Surrogate-model predictions

MoP(101̄1) on fcc Co(100) | ML-predicted r2SCAN+rVV10 | separation work: 4 J/m2
Os(0001) on Ti-ended Ti3SiC2(0001) (312 MAX structure) | ML-predicted r2SCAN+rVV10 (remark: this method has passed no lab check, and failed one on pairs that react) | ideal work of separation (W_sep): 5.7 J/m2
Pm-3m Ti3AlN(100) on P63/mmc PtSn(10-10) | ML-predicted r2SCAN+rVV10 | separation work: 2.39 J/m2
CuTe(001) on AgAlS₂(110) | ML-predicted r2SCAN+rVV10 (remark: this method failed a lab check: work of separation) | separation work: 0.22 J/m2